Machine-learning estimates, not calculations

monoclinic HfO2 (P21/c), C on O's site next to Mn on Hf's site
functional: surrogate hybrid DFT (HSE06)
complex binding energy for (C_O-Mn_Hf)⁵⁺ from C_O⁶⁺ + Mn_Hf⁻ (isolated defects minus complex): 2.76 eV

hexagonal La2O3, Y-on-La substitution adjacent to N at an interstitial site
functional: surrogate hybrid DFT (HSE06)
complex binding energy for (Y_La-N_i)⁻ from Y_La⁰ + N_i⁻ (isolated defects minus complex): 0.22 eV

rhombohedral LaAlO3, S-on-O substitution adjacent to Cu at an interstitial site
functional: estimated hybrid DFT (HSE06)
complex binding energy for (S_O-Cu_i)⁻ from S_O⁰ + Cu_i⁻ (isolated defects minus complex): 0.69 eV

InGaZnO4 (P2/m), Ca-on-Ga substitution adjacent to a Li-on-Ga substitution, an ordered alloy
functional: surrogate hybrid DFT (HSE06)
complex binding energy for (Ca_Ga-Li_Ga)⁻ from Ca_Ga⁻ + Li_Ga⁰ (isolated defects minus complex): 0.61 eV

diamond (C), Sn at a substitutional site adjacent to Zn at a substitutional site
functional: ML-estimated hybrid DFT (HSE06)
complex binding energy for (Sn_C-Zn_C)²⁻ from Sn_C⁰ + Zn_C²⁻ (isolated defects minus complex): -1.1 eV

ordered Hf0.5Zr0.5O2 (Pc), Y-on-Zr substitution adjacent to a Zr monovacancy, an ordered alloy
functional: ML-hybrid DFT (HSE06)
complex binding energy for neutral defects (isolated defects minus complex): 0.87 eV

cubic Sc2O3, F-on-O substitution adjacent to a Sn-on-Sc substitution
functional: estimated hybrid DFT (HSE06)
complex binding energy for (F_O-Sn_Sc)²⁻ from F_O⁻ + Sn_Sc⁻ (isolated defects minus complex): 0.77 eV

α-quartz SiO2, Ba-on-Si substitution adjacent to C at an interstitial site
functional: surrogate hybrid DFT (HSE06)
complex binding energy for (Ba_Si-C_i)⁺ from Ba_Si⁰ + C_i⁺ (isolated defects minus complex): 4.2 eV